# Output of a DFT surrogate (not calculations)

R-3m Ti8C5(01-12) on Fm-3m NdN(100) by ML-r²SCAN+rVV10 with HSE06 band edges (remark: this method failed a lab check; 4f levels left out) => electron barrier -0.5 eV
fcc Ag(100)/P-AuBr(001) by ML-r²SCAN+rVV10 with HSE06 band edges (remark: this method failed a lab check) => electron barrier 0.9 eV
hexagonal NbSe2(0001)/orthorhombic Ag2GeO3(010) by ML-r²SCAN+rVV10 with HSE06 band edges (remark: this method failed a lab check) => electron barrier 0.4 eV
tetragonal PdHg(101)/cubic BAs(100) by ML-r²SCAN+rVV10 with HSE06 band edges (remark: this method failed a lab check) => electron barrier 1.5 eV
hexagonal Nb2AlC(0001)/monoclinic Ga2S3(010) by ML-r²SCAN+rVV10 with HSE06 band edges (remark: this method failed a lab check) => electron barrier 1.2 eV
orthorhombic PtSi(100)/orthorhombic K2PtS2(001) by ML-r²SCAN+rVV10 with HSE06 band edges (remark: this method failed a lab check) => electron barrier 1.4 eV
Fm-3m LaMg3(100) on P21/c HfO2(11-1) by ML-r²SCAN+rVV10 with HSE06 band edges (remark: this method failed a lab check) => electron barrier 1.0 eV
trigonal Ta2C(10-10)/monoclinic ZrSe3(001) by ML-r²SCAN+rVV10 with HSE06 band edges (remark: this method failed a lab check) => electron barrier 0.0 eV